Machine-learning estimates for real and hypothetical materials (not first-principles results):

Sc7O3N4 [R-3m, rhombohedral]; ML-r2SCAN; intrinsic resistivity at 300 K: 18.1 micro-ohm cm
(11-20)-oriented K6PdBr4 surface [R-3c, rhombohedral]; ML-r²SCAN+rVV10; ionisation energy: 2.63 eV
AgGa2AsS2 [I-4m2, tetragonal], Ag_Ga, growth conditions giving the lowest defect formation energy; ML-r²SCAN+rVV10 with HSE06 band edges (remark: further charges may be stable); defect formation energy with E_F halfway between the VBM and CBM: 1.50 eV
Sr2Lu17 [P63/mmc, hexagonal]; ML-r2SCAN (remark: without LO-TO splitting); highest Γ-point phonon frequency: 143 cm-1